Estimates from a network trained on simulations for possibly hypothetical materials.

When Ir3Y (space group Cm, no. 8) is calculated with ML-r²SCAN, the plasma frequency is 2.87 eV.
We ran ML-r²SCAN on Rh4Pt6Pd2NiCa2 (space group I4/mmm, no. 139) and found that its plasma frequency is 3.97 eV.
We ran ML-r²SCAN on ScNbSn (space group P4/nmm) and found that its plasma frequency is 3.31 eV.
We ran ML-r²SCAN on AuYCaSe3 (space group P21/m, no. 11) and found that its plasma frequency is 0.72 eV.
We ran ML-r²SCAN, from the Fermi surface on Cr4Si3Ni6Te12Se6 (space group R-3m) and found that its mean plasma frequency is 1.42 eV.
We ran ML-r²SCAN, from the Fermi surface on AuBa6N3 (space group P21/m, no. 11) and found that its mean plasma frequency is 1.09 eV.
When InZn2Ca2 (space group P4/mbm, no. 127) is calculated with ML-r²SCAN, the plasma frequency is 4.94 eV.
When Ga2Au4TiSc (space group P4/mmm, no. 123) is calculated with ML-r²SCAN, the plasma frequency is 4.76 eV.
We ran ML-r²SCAN on Au4TiZr2 (space group I4/mmm, no. 139) and found that its plasma frequency is 3.06 eV.
When Ca6CuSi8Ag3 (space group C2/m, no. 12) is calculated with ML-r²SCAN, the plasma frequency is 2.88 eV.
We ran ML-r²SCAN+rVV10 on PbAu2Te4 (space group I-42m, no. 121) and found that its plasma frequency is 3.51 eV.
We ran ML-r²SCAN on Sc2CoNi3 (space group R-3m) and found that its plasma frequency is 3.48 eV.
We ran ML-r²SCAN on Hf4AsP2 (space group Cmcm, no. 63) and found that its plasma frequency is 2.73 eV.
When Fe2Ac2F (space group C2/c, no. 15) is calculated with ML-r²SCAN, the plasma frequency is 1.43 eV.
We ran ML-r²SCAN on Sn3Y2Sr (space group P4/mmm, no. 123) and found that its plasma frequency is 4.31 eV.
We ran ML-r²SCAN on Ca3Pd6Bi5 (space group Immm) and found that its plasma frequency is 3.24 eV.
We ran ML-r²SCAN on AuMg11Sr (space group C2/m, no. 12) and found that its plasma frequency is 4.81 eV.
We ran ML-r²SCAN on Ba5Zn5In (space group P-6m2) and found that its plasma frequency is 2.27 eV.
When Ta4Ni3Te20Pt (space group P42, no. 77) is calculated with ML-r²SCAN, the plasma frequency is 1.60 eV.
When Zn6YBa2 (space group P6/mmm, no. 191) is calculated with ML-r²SCAN, the plasma frequency is 4.10 eV.
We ran ML-r²SCAN on InGa3Ag8GeP3 (space group Pmm2) and found that its plasma frequency is 4.33 eV.
When CoAg2O4 (space group Immm, no. 71) is calculated with ML-r²SCAN+U, the plasma frequency is 2.42 eV.
We ran ML-r²SCAN on CaHoSi2Os2Pb5 (space group Cm) and found that its plasma frequency is 2.70 eV.
We ran ML-r²SCAN on Eu5Ta4O15 (space group P-3m1) and found that its plasma frequency is 0.39 eV.
When PdIr4NiAl6Mg6 (space group R3, no. 146) is calculated with ML-r²SCAN, the plasma frequency is 3.87 eV.
We ran ML-r²SCAN on Nb3Tc2MnB4 (space group Amm2) and found that its plasma frequency is 2.73 eV.
We ran ML-r²SCAN on IrLaAl (space group Cmcm) and found that its plasma frequency is 3.86 eV.
We ran ML-r²SCAN on Pd3MnGe2 (space group P-62m, no. 189) and found that its plasma frequency is 3.60 eV.
When In5RhY3 (space group P-62m, no. 189) is calculated with ML-r²SCAN, the plasma frequency is 3.00 eV.
When Mg2Pt3Al (space group Cmmm) is calculated with ML-r²SCAN, the plasma frequency is 6.70 eV.
We ran ML-r²SCAN on RhPd2Te4 (space group I-42m, no. 121) and found that its plasma frequency is 3.76 eV.
When Sr3La4Sb4 (space group Immm) is calculated with ML-r²SCAN+rVV10, the plasma frequency is 1.84 eV.